Within ML-DFT-r2SCAN, Ca2RhMg4Ga3 in P-4m2 is found to have an interband imaginary permittivity ε″ at 1.25 eV of 21.9.
CrRuAs in P6̄2m, No. 189 was studied in ML-DFT-r2SCAN, where its interband imaginary permittivity ε″ at 1.25 eV equals 26.1.
Within ML-r2SCAN+rVV10, Sr₄BiP₂ in I4̄2d, No. 122 is found to have an interband imaginary permittivity ε″ at 1.25 eV of 2.82.
Within ML-DFT-r2SCAN, Y₂MgAg₄In₃ in P4̄m2, No. 115 is found to have an interband imaginary permittivity ε″ at 1.25 eV of 16.8.
Y₁₁Al₉Cr₂Au₄ in P4/m, No. 83 was studied in ML-DFT-r2SCAN, where its interband imaginary permittivity ε″ at 1.25 eV equals 28.4.
AgMgSnSe4 in Imma was studied in ML-DFT-r2SCAN, where its interband imaginary permittivity ε″ at 1.25 eV equals 4.91.
Within ML-DFT-r2SCAN, Hf₄SnC₂As in P6̄m2, No. 187 is found to have an interband imaginary permittivity ε″ at 1.25 eV of 25.5.
Within ML-DFT-r2SCAN, Ga15FeCu2Pd40 in F-43m is found to have an interband imaginary permittivity ε″ at 1.25 eV of 34.5.